These calculated values have been blurred a little, so none is exact

According to approximate HSE06, Al on Ga's site next to Sn on In's site in InGaZnO4 in P2/m (an ordered alloy) has a binding energy E_b (positive if bound) for neutral pair from neutral constituents of -0.26 eV. At the approximate r2SCAN level, interstitial tungsten (Wᵢ) diffusion in Si in Fd-3m (diamond-cubic, net charge 0) (remark: At the highest saddle the closed shell isn't the lowest electronic state; If the spin changes on the way, to 2 unpaired electrons, the barrier in r2SCAN could be as low as 2.33 eV; If the spin changes on the way, to 2 unpaired electrons, the barrier in HSE06 could be as low as 2.27 eV; If the spin changes on the way, to 4 unpaired electrons, the barrier in r2SCAN in the smaller cell could be as low as 2.49 eV) shows a 3D migration energy barrier E_m of 2.8 eV. At the approximate HSE06 level, an Oᵢ-Al_Y pair in cubic Y₂O₃ shows a (0/-2) thermodynamic transition level above the valence band edge of 2.31 eV. At the approximate HSE06 level, a La_Hf-C_O pair in ordered Hf₀.₅Zr₀.₅O₂ in Pc (alloy with ordered site occupancy) (remark: the host may rearrange around C_O–La_Hf(+5); C_O–La_Hf(+5) may not be converged) shows a (+5/+1) thermodynamic transition level above the valence band edge of 2.83 eV. According to approximate HSE06, a Ta_W-Cl_Se pair in 2H-WSe₂ has a binding energy E_b (positive if bound) for neutral pair from neutral constituents of 1.91 eV. According to approximate HSE06, a Va_C-N_C pair in 4H-SiC has a binding energy E_b (positive if bound) for N_C⁺¹ + Va_C⁺² -> (N_C–Va_C)⁺³ of -0.61 eV. According to approximate HSE06, B on N's site next to Si on B's site in h-BN in P63/mmc has a binding energy E_b (positive if bound) for neutral pair from neutral constituents of 2.31 eV. At the approximate HSE06 level, a Va_O-Ca_La pair in rhombohedral AlLaO₃ shows a (0/-1) thermodynamic transition level above the valence band edge of 4.07 eV. At the approximate HSE06 level, a Va_Zn-S_O pair in wurtzite ZnO (remark: S_O–v_Zn(+4) can rearrange into a lower defect; S_O–v_Zn(+4) may not be converged; S_O–v_Zn can rearrange into a lower defect) shows a (+4/+1) thermodynamic transition level below the conduction band edge of 1.18 eV. At the approximate HSE06 level, a Zr_Al-O_N pair in wurtzite AlN shows a binding energy E_b (positive if bound) for O_N⁺¹ + Zr_Al⁺¹ -> (O_N–Zr_Al)⁺² of -0.85 eV. According to approximate HSE06, an Y_Al-Y_Al pair in α-Al₂O₃ in R-3c has a binding energy E_b (positive if bound) for Fermi level at the conduction band minimum of 0.21 eV. According to approximate HSE06, a Hᵢ-La_Hf pair in HfO₂ in Pca2₁ (remark: the host may rearrange around La_Hf–H_i(+2)) has a (+2/+1) thermodynamic transition level above the valence band edge of 0.88 eV.